Surrogate-model predictions

Within estimated r2SCAN, Fe migration by the interstitial mechanism in YOF (R-3m) (rhombohedral, charge 0) is found to have a hopping barrier for long-range diffusion of 1.86 eV.
Within ML-predicted r2SCAN, the -1 state of F on interstitial sites in zinc-blende GaSb is found to have a diffusion barrier of 0.93 eV.
Vacancy-assisted Cd on Si sites (with V_Si) in charge state -4 in silicon was studied in ML-estimated r2SCAN, where its migration energy equals 1.97 eV.
Migration of interstitial As in ZrSiO4 (I41/amd) (zircon-type, charge +5) was studied in ML-r2SCAN, where its activation energy for migration equals 1.5 eV.
Within ML-predicted r2SCAN, bromine hopping via vacancies in GeO2 (P3121) (α-quartz, on O's site, paired with a vacancy of O, charge +3) is found to have a migration enthalpy of 2.72 eV.
Within estimated r2SCAN, the +3 state of N_int in polar orthorhombic HfO2 is found to have a migration energy of 0.9 eV.
Within ML-estimated r2SCAN, interstitial Na diffusion in GaP (F-43m) (zinc-blende, charge +1) is found to have a migration barrier of 1.03 eV.
Within ML-predicted HSE06, vacancy-assisted La on Mg sites (with V_Mg), q = -1 in rock-salt MgO is found to have a migration barrier of 2.85 eV.
The 0 state of the interstitial N atom in CdTe (zinc-blende) was studied in ML-r2SCAN, where its migration barrier equals 0.84 eV.
C on O moving with a neighbouring V_O with charge +2 in SnO (tetragonal) was studied in ML-HSE06, where its migration barrier equals 1.51 eV.
Within ML-estimated r2SCAN, the interstitial Co atom [+2] in LiTaO3 (rhombohedral) is found to have a migration energy of 1.8 eV.
Nb_int(+3) in SiGe, ordered as zinc blende (the real alloy is random) was studied in estimated HSE06, where its migration barrier equals 1.79 eV.